{"compound": "Y3Fe2ZrO9", "space_group": "P-3m1", "method": "ML-HSE06", "predicted band gap [eV]": 0.69}
{"compound": "BaSrInWO6", "space_group": "C2/c", "method": "ML-HSE06", "predicted band gap [eV]": 1.66}
{"compound": "C18H10ClP3O3", "space_group": "P-1", "method": "ML-HSE06", "predicted band gap [eV]": 3.90}
{"compound": "V2In2IrPd3", "space_group": "I4mm", "method": "ML-HSE06", "predicted band gap [eV]": 0.00}